# Properties predicted by machine learning for real and hypothetical materials (not calculations)

* Pb₃S₂Se₂V in Cmm2: ML-DFT-r2SCAN spacing of the two lowest CBs 0.14 eV
* MnSbCl2F2 in I41/amd: ML-r²SCAN+U density of states effective mass of holes 2.46 m_e
* ZnNiO2 in I23: ML-r²SCAN+U ω_max 589 cm^-1
* amorphous Zn78Bi11In8Nb3 oxide: ML-r²SCAN+rVV10 (remark: a learned potential made the glass) average cation coordination 4.38
* Nb₄Rh₅Ti in P4/mmm: ML-DFT-r2SCAN stiffness coefficient c33 377 GPa
* H₁₈N₈O₈P₂Te₂ in P1̄: ML-r²SCAN+rVV10 stiffness coefficient c11 41 GPa
* AlBa₂NbO₆ in P2₁/c: ML-GW (G₀W₀@r²SCAN) predicted band gap including spin-orbit coupling 5.01 eV
* In0.4375Ga0.5625As0.9375Sb0.0625/Al0.125Ga0.875As0.0625Sb0.9375 on GaSb(001): ML-HSE06 + SOC predicted bandgap of In₀.₄₃₇₅Ga₀.₅₆₂₅As₀.₉₃₇₅Sb₀.₀₆₂₅ 0.211 eV
* LaAl3O6 in C2/c: ML-DFT-r2SCAN valence-band Fröhlich constant 6.6
* Immm CsS (101) on top of P3̄m1 HfS₂ (0001): ML-r²SCAN+rVV10 potential step due to the interface dipole -2.27 eV
* Y5Cu3Ge2P5Ir5 in I-4m2: ML-DFT-r2SCAN lowest principal unscreened plasma frequency 1.79 eV
* PbH6S2Br6 in P321: ML-r²SCAN+rVV10 density 3.73 g cm⁻³
* Al₃Ge₂Ru₁₅Si₆Zr₄ in P4mm: ML-DFT-r2SCAN stiffness coefficient c13 143 GPa
* La₂Pt₄SiZn₃ in P4̄m2: ML-DFT-r2SCAN stiffness coefficient c66 4.7 GPa
* TbSc2NiPt2Au2 in P-6m2: ML-DFT-r2SCAN reflectance at a wavelength of 633 nm 55.1 %
* ordered Ga₁.₇₅Al₀.₂₅O₃ in P1̄, germanium replacing gallium, in the growth that favours it most: ML-r²SCAN with HSE06 band edges (remark: further charges may be stable) E_form at the VBM (q = 0) 1.45 eV
* CuLa₃S₇Si in P6₃: ML-DFT-r2SCAN maximum g_33 over all directions 60 mV m/N
* F₁₂KLi₂RbSi₂ in C2: ML-r²SCAN shifted to the HSE06 gap direct absorption onset at α = 10 μm⁻¹ 10.62 eV
* Pt3AuAs in R-3m: ML-DFT-r2SCAN lowest plasma frequency ω_p 3.94 eV
* CrNa₂O₄ in R3m: ML-r²SCAN+U shifted to the HSE06 gap refractive index at a wavelength of 589 nm 1.95
* N₂SSrZn in I4mm: ML-DFT-r2SCAN binding energy E_pol of a hole polaron 89 meV
* Fm3̄m PtIn₂ (110) on top of P4̄3m Cu₃NbSe₄ (110): ML-r²SCAN+rVV10 minimum distance across the interface d_min 2.51 Å
* CoHf₂Ta₄Ti₄W in I4̄: ML-DFT-r2SCAN density 11.9 g cm⁻³
* Ba2Y5AlS24 in P63mc: ML-DFT-r2SCAN gravimetric heat capacity at constant volume (298 K) 0.473 J g⁻¹ K⁻¹
* Ga3Pt in Cmmm: ML-DFT-r2SCAN N(E_F) 0.297 per eV per atom
* Pd3Zn5 in Cmmm: ML-DFT-r2SCAN stiffness coefficient c13 126 GPa
* AlBi4AsPbS8 in R3m, at 300 K: ML-r²SCAN+rVV10 median MFP of heat-carrying phonons 10.3 nm
* GdAs3O9 in C2/m: ML-r²SCAN and PBEsol electronic part of the polarisability (α_el) 18.5 Å³ per formula unit
* C₁₀H₁₇Sn₂S₃ in P2₁: ML-r²SCAN+rVV10 shifted to the HSE06 gap refractive index at a wavelength of 589 nm 2.03
* CaPF5 in P21/c: ML-DFT-r2SCAN density of states effective mass of holes 8.8 m_e
* BaW2TeO9 in P21, Cl on O's site, in the growth that favours it most: ML-r²SCAN with HSE06 band edges (remark: further charges may be stable) E_form at the VBM (q = -1) 6.28 eV
* Cl₁₉Sb₃Sn₅ in I4cm: ML-DFT-r2SCAN density of states effective mass of holes 5.4 m_e